compound; symmetry; method; remark; result
K4Ba4Ga4Te3S9; Pc; ML-r2SCAN; -; V/N 29.9 Å3/atom
GaSCl; Pmn21, orthorhombic; ML-r2SCAN+rVV10 shifted to the HSE06 gap; -; absorption threshold for vertical transitions at α = 1 μm⁻¹ 4.53 eV
WMoTeSe2S; P3m1, trigonal; ML-r2SCAN+rVV10; -; ratio of absorption cross-section to particle volume for a small sphere suspended in water at wavelengths of 700 to 1350 nm 0.674 μm²/μm³
Sc3Ir2Sn2; R-3m, rhombohedral; ML-r2SCAN; -; elastic modulus c13 73 GPa
Ti2Ta2Mo3; C2/m, monoclinic; ML-r2SCAN; -; width of the photon-energy range with hyperbolic dispersion 0.000 eV
Ge3MoO6; P-1, triclinic; ML-r2SCAN+U and HSE06; -; ionic dielectric constant ε_ion 6.3
TiTcMnSi; F-43m; ML-r2SCAN; -; ε″ (interband, 5 eV) 12.7
Ta2Ti9Nb3Ga2Pt; P4mm, tetragonal; ML-r2SCAN; -; elastic modulus c12 117 GPa
CaTa2Ni4; I4/mmm, tetragonal; ML-r2SCAN; -; ratio of absorption cross-section to particle volume for a small sphere suspended in water at wavelengths of 400 to 700 nm 12.6 μm²/μm³
Rb3RuO3; P21/c, monoclinic; ML-r2SCAN; -; energetic preference for ferromagnetism over the lowest-lying alternative ordering -2 meV per magnetic atom
Sc6Ir5Zn; Immm; ML-r2SCAN; -; optical dielectric constant (real part, 633 nm) -8.1
MnHg11Ga; C2/m, monoclinic; ML-r2SCAN; probably metallic, and in good metals electrons carry most of the heat; minimal lattice thermal conductivity (k_min) 0.250 W m-1 K-1